Learned estimates of DFT results for real and hypothetical materials

compound	symmetry	system	theory	remark	result
Ag₃CuGaIn₈Y₅	P-31m, trigonal	-	ML-DFT (r2SCAN)	-	energy of formation -0.47 eV/atom
As₂Nb₂SbSc₃ZnZr₁₅	I-4m2, tetragonal	-	ML-r²SCAN+rVV10	-	bulk modulus 107 GPa
amorphous Ga55Zr45 oxide	-	-	ML-r²SCAN with HSE06's shift	a learned potential made the glass; this method failed a lab check	predicted Tauc gap 4.86 eV
LaSb3S6	R-3m	-	ML-hybrid DFT (HSE06)	-	predicted band gap 1.51 eV
Pb2Ti3O8	C2/m	Pb migration by the interstitial mechanism, charge: 2, path: the easiest	ML-r²SCAN+rVV10 on a learned potential's paths	-	migration barrier 0.39 eV
R-3m RbTmS2(10-14) on Fd-3m Si(110), fit 2	-	-	ML-r²SCAN+rVV10 with HSE06 band edges	4f levels left out	valence offset (film less substrate) -1.74 eV
Ag₅Sb	C2/m, monoclinic	-	ML-DFT (r2SCAN)	-	energy of formation 0.06 eV/atom
In₀.₂₅Ga₀.₇₅As₀.₁₂₅Sb₀.₈₇₅/In₀.₉₃₇₅Al₀.₀₆₂₅As heterojunction (substrate: InAs(001))	-	-	ML-HSE06 with spin–orbit coupling	this method failed a lab check	electron barrier from the first layer into the second -0.59 eV